* MgCu₂SiTe₄(010) slab (Pmn2₁, orthorhombic): an ML model of the study of adsorption in HSE06+D4 (starting from r²SCAN+rVV10's structures) HSE06+D4 adsorption energy of sulfur 0.66 eV
* GaAl₂C(101̄0) slab (P6₃/mmc, hexagonal): an ML model of the study of adsorption in HSE06+D4 (starting from r²SCAN's structures) HSE06+D4 adsorption energy of nitrogen -0.63 eV
* Mg4Pd6CuAs6 (Im-3m), (100) surface: ML-RPBE energy of hydrogen adsorption with the revised Perdew–Burke–Ernzerhof (RPBE) functional 0.03 eV
* SnPtZn₂(100) slab (Pmn2₁, orthorhombic): ML-RPBE energy of hydrogen adsorption with the revised Perdew–Burke–Ernzerhof (RPBE) functional 0.04 eV
* LaTi₆Al₈Si₂W(011) slab (Immm, orthorhombic): ML-RPBE energy of chlorine adsorption with the revised Perdew–Burke–Ernzerhof (RPBE) functional -1.94 eV
* SnCu₂BaSe₃S(011̄) slab (P1, triclinic): an ML model of the study of adsorption in HSE06+D4 (starting from r²SCAN's structures) CO adsorption energy (HSE06+D4) -0.70 eV
* PtRu₂Tm₂(201) slab (P4/mbm, tetragonal): ML-RPBE energy of nitrogen adsorption with the revised Perdew–Burke–Ernzerhof (RPBE) functional -1.06 eV
* Ti₄HfAs₃(202̄1) slab (P6̄, hexagonal): ML-RPBE energy of hydrogen adsorption with the revised Perdew–Burke–Ernzerhof (RPBE) functional -1.19 eV
* half-Heusler ZnLiN(110) slab: ML-RPBE adsorption energy of CO calculated with the RPBE functional -1.52 eV
* Zn₂MgSe₃(010) slab (Imm2, orthorhombic): an ML model of the study of adsorption in HSE06 (starting from r²SCAN+rVV10's structures) S adsorption energy (HSE06) 0.91 eV
* SnMn₂O₄(011) slab (Imma, orthorhombic): ML-RPBE energy of hydrogen adsorption with the revised Perdew–Burke–Ernzerhof (RPBE) functional -0.30 eV
* Zr2SnP (R3m), (10-14) surface: ML-RPBE adsorption energy of CO calculated with the RPBE functional -1.36 eV
* Ba4HfO (C2/c), (110) surface: ML-RPBE energy of nitrogen adsorption with the revised Perdew–Burke–Ernzerhof (RPBE) functional -1.37 eV
* CaFe₂P₂O₈(100) slab (P2₁/c, monoclinic): ML-RPBE energy of hydrogen adsorption with the revised Perdew–Burke–Ernzerhof (RPBE) functional 0.52 eV
* CuNi2 (Immm), (101) surface: ML-r2SCAN meta-GGA E_ads(O) from r2SCAN 0.08 eV
* Mn3Pt7 (C2/m), (20-1) surface: ML-r2SCAN meta-GGA E_ads(O) from r2SCAN 0.44 eV
* Cu₇GdO₁₂(110) slab (Im3̄, cubic): ML-RPBE energy of nitrogen adsorption with the revised Perdew–Burke–Ernzerhof (RPBE) functional 1.30 eV
* Po₅Mo₃WO₂₂(114) slab (P2, monoclinic): an ML model of the study of adsorption in HSE06+D4 (starting from r²SCAN's structures) H₂O adsorption energy (HSE06+D4) -0.93 eV
* Hf₂AlO₃(202̄1) slab (P6₃/mmc, hexagonal): ML-r2SCAN meta-GGA E_ads(F) from r2SCAN -2.83 eV
* MnZn3 (P63/mmc), (10-12) surface: ML-RPBE energy of nitrogen adsorption with the revised Perdew–Burke–Ernzerhof (RPBE) functional 0.40 eV
* Ga₂Co₄Y₂La(001) slab (C2/m, monoclinic): ML-r2SCAN meta-GGA E_ads(S) from r2SCAN -3.19 eV
* FeScB₂O₆(011̄1̄) slab (R3̄, rhombohedral): an ML model of the study of adsorption in HSE06 (starting from r²SCAN's structures) H₂O adsorption energy (HSE06) -0.98 eV
* TaBiKCs₄O₃(100) slab (Cmc2₁, orthorhombic): ML-RPBE energy of carbon adsorption with the revised Perdew–Burke–Ernzerhof (RPBE) functional 4.24 eV
* Y6RuTe2 (P-62m), (11-20) surface: ML-r2SCAN meta-GGA E_ads(O) from r2SCAN -3.74 eV